* BeK3Cl5 (space group I4/mcm): ML-r2SCAN+rVV10 estimated band gap 6.05 eV
* brownmillerite-type Cr2Ca2O5: ML-r2SCAN+U (remark: without LO-TO splitting) highest phonon wavenumber at q = 0 (without LO–TO splitting) 751 1/cm
* Gd2ScNb3Cu16 (space group Pmmm): ML-DFT-r2SCAN Drude plasma frequency 3.33 eV
* β-AlGa0.75In0.25O3/β-Ga1.75In0.25O3, strained to β-Al0.25Ga1.75O3 (001): an ML model of a dielectric-dependent hybrid with spin–orbit coupling (remark: this method failed a lab check) valence band discontinuity ΔEv (positive if higher in β-AlIn0.25Ga0.75O3) -0.15 eV
* VBaKS4 (space group Pnma), barium vacancy migration, ion charge: 2, path: the easiest: ML-r2SCAN on a learned potential's paths diffusion energy barrier 1.03 eV
* BeP6Pd2 (space group P42/mcm): ML-r2SCAN0 (remark: without LO-TO splitting) highest phonon wavenumber at q = 0 (without LO–TO splitting) 600 1/cm
* amorphous Ge27Sb15Te58: an ML model of a learned potential density (d) 5.72 g/cm3
* film of IrGa on BAs(001): ML-DFT-r2SCAN specific interface energy γi 0.70 J m⁻²
* Hf(0001)/YVO4(110): ML-r2SCAN+rVV10 with HSE06 band edges n-type barrier height 0.33 eV
* Zn(0001)/ZnO(10−10): ML-r2SCAN+rVV10 with HSE06 band edges n-type barrier height 0.03 eV
* ZnSm2BaSe5 (space group I4/mcm): ML-TASK (remark: 4f levels left out) estimated band gap 1.87 eV
* Pm-3n W(110) on F-43m AlSb(100): ML-r2SCAN+rVV10 with HSE06 band edges (remark: this method failed a lab check) n-type barrier height 1.06 eV
* ScP on diamond(001): ML-DFT-r2SCAN specific interface energy γi 4.21 J m⁻²
* film of ScAu on CdZnTe2(001): ML-DFT-r2SCAN specific interface energy γi -0.02 J m⁻²
* VCuCa2O6 (space group P1), 300 K: ML-r2SCAN+U isotopically pure κph 3.8 W m-1 K-1
* glassy 31.6Ga2O3–27.6GeO2–27.6ZnO–13.2SnO2 (mol%): ML-DFT-r2SCAN (remark: a learned potential made the glass) static dielectric constant ε0 11.4
* Cu2CaO4 (space group I41/a), pair of Cu_Ca and Ca_Cu antisite defects, charge: 0: ML-DFT-r2SCAN formation energy of a close antisite pair 4.16 eV
* I41/amd ZrSiO4(100) on F-43m SiC(110), fit 4: ML-r2SCAN+rVV10 (remark: this method failed a lab check) work of separation per unit area 2.13 J m⁻²
* VTaAl4Li2N8 (space group P21): ML-DFT-r2SCAN bulk modulus K 152 GPa
* Sn2Zr3Se8 (space group C2/m), sodium atom occupying a selenium lattice site: ML-DFT-HSE06 (remark: further charges may be stable) (0/+1) level relative to the valence band maximum 0.84 eV
* Y2Pt5Fe (space group P4/mmm), (101)-oriented surface: ML-RPBE *OH adsorption energy ΔE from RPBE -0.81 eV
* a-SiO2/(Be,Ta)Ox/a-HfO2 (Be:Ta = 50:50 in the interlayer): ML-DFT-r2SCAN (remark: a learned potential made the glass; this method failed a lab check; the HfO2 is largely crystalline) Vt shift 0.017 V
* Cu2PbCaF8 (space group P4/mcc): ML-DFT-HSE06 high-frequency dielectric constant 2.56
* monolayer SnS2 on Sn(100): ML-r2SCAN+rVV10 with HSE06 band edges (remark: this method failed a lab check) n-type barrier height 0.20 eV
* non-crystalline Al73B27: ML-DFT-r2SCAN (remark: a learned potential made the glass) formation energy 0.06 eV/atom
* KNaSe (space group P63/mmc): ML-DFT-r2SCAN estimated band gap 2.52 eV
* NiCoMg14 (space group Amm2): ML-DFT-r2SCAN bulk modulus K 44.8 GPa
* Be3Al3CuPd6 (space group P4/mmm): ML-DFT-r2SCAN estimated band gap 0.00 eV
* RhSrBa2O6 (space group Fm-3m): ML-DFT-r2SCAN elastic shear modulus 47.6 GPa
* Mn7Li3C2Br6O11 (space group P-1): ML-r2SCAN+U hole eff. mass 12.8 m₀
* GaScZnO4 (space group R3m): ML-r2SCAN+rVV10 formation energy per atom -2.64 eV/atom
* Sc2Hf2O7 (space group C2/m): ML-DFT-HSE06 estimated band gap 6.22 eV